Machine-learning estimates, not calculations

compound; method; remark; W_sep [J m-2]
Pnma Mg2SiO4(100) on Pmn21 AgCu2PS4(110); estimated r2SCAN+rVV10; -; 0.52
FeRh (110) on ZrTe5 (010); estimated r2SCAN+rVV10; -; 1.19
R-3m MoB2(10-14) on Fm-3m Cs2GeF6(111); estimated r2SCAN+rVV10; this method failed a lab check: work of separation; 0.53
Pm-3m VRh3(100) on Pm-3m Ba3SnO(100); estimated r2SCAN+rVV10; -; 2.48
Ce(001) on CaF2(111) (fluorite structure); estimated r2SCAN+rVV10; this method failed a lab check: a work of adhesion's change between two substrates; 0.69
Ta3B2 (110) on BaCu2Se2 (001); estimated r2SCAN+rVV10; this method failed a lab check: work of separation; 3.16
NiAl (110)/C-terminated W2C (110); estimated r2SCAN+rVV10; this method has passed no lab check, and failed one on pairs that react; 2.6
NbB (010) on HoHg (100); estimated r2SCAN+rVV10; -; 3.49
Ni3S2 (21-31) on CuFeO2 (01-12); estimated r2SCAN+rVV10; this method failed a lab check: work of separation; 0.67
R-3m Ti8C5(01-12) on P42/mnm RuO2(101); estimated r2SCAN+rVV10; -; 4.35
Pt (111)/Bi2O3 (−101); estimated r2SCAN+rVV10; this method failed a lab check: a work of adhesion's change between two substrates; 1.13
I-42d CuAlTe2(110) on Fm-3m Mg2Sn(110); estimated r2SCAN+rVV10; -; 0.6
CuInSe2 (110) on ferroelectric orthorhombic HfO2 (110); estimated r2SCAN+rVV10; -; 0.81
CoSi (111) on TiSi2 (001) [Fddd]; estimated r2SCAN+rVV10; -; 4.17
Al (100) on KTaO3 (100); estimated r2SCAN+rVV10; this method failed a lab check: work of separation; 0.63
Fm-3m HoTe(100) on I41/a BaMoO4(001); estimated r2SCAN+rVV10; this method failed a lab check: work of separation; 0.77
ScAl3 (110) on Be (10-11); estimated r2SCAN+rVV10; -; 2.58
I4/mmm Sr4P2O(001) on P2/c ZnWO4(111); estimated r2SCAN+rVV10; -; 0.77
NiAl (110) on HfGe2 (010); estimated r2SCAN+rVV10; -; 2.79
LaGa2 (0001) on Po (100); estimated r2SCAN+rVV10; -; 2.01
GdGaO3 (100) on Gd2O3 (110); estimated r2SCAN+rVV10; -; 1.26
Zr5Al3C (10-10) on Th (110); estimated r2SCAN+rVV10; -; 2.4
I41/amd ScVO4(101) on I-42d CuInSe2(101); estimated r2SCAN+rVV10; -; 0.36
LuRh2 (110) on DyH2 (110); estimated r2SCAN+rVV10; -; 2.74
BaAl2O4 (0001) on Zn2SnO4 (001) [spinel (100)]; estimated r2SCAN+rVV10; -; 2.17
FeAs2 (001) on CaZrO3 (001); estimated r2SCAN+rVV10; -; 1.31
TaSi2 (10-10) on CrB (021); estimated r2SCAN+rVV10; -; 5.04
P21/m Ir4Si5(100) on R-3m RbErS2(0001); estimated r2SCAN+rVV10; this method failed a lab check: work of separation; 0.37
Pm-3m CoGa(110) on C2/m TaAs2(10-1); estimated r2SCAN+rVV10; -; 1.63
Ag (110) on Rb2S3 (110); estimated r2SCAN+rVV10; this method failed a lab check: work of separation; 0.55
Ta5N6 (0001) on VRh3 (111); estimated r2SCAN+rVV10; -; 3.18
Li (110)/diamond-type C (111); estimated r2SCAN+rVV10; this method failed its lab check; 1.45